Machine-learning estimates for real and hypothetical materials:

We ran ML-DFT-r2SCAN on monoclinic BaSnSb2 (P21/c, #14) and found that its vibrational contribution to the free energy at 600 K is -255 meV/atom.
We ran ML-DFT-r2SCAN on Fe5O3As3 (Pmm2) and found that its vibrational contribution to the free energy at 600 K is -115 meV/atom.
We ran ML-DFT-r2SCAN on rhombohedral CdAlSbSe (R3m, #160) and found that its vibrational contribution to the free energy at 600 K is -183 meV/atom.
When orthorhombic Sm3Gd3ZnCo4Ge9 (Pnma, #62) is calculated with ML-DFT-r2SCAN, the vibrational contribution to the free energy at 600 K is -170 meV/atom.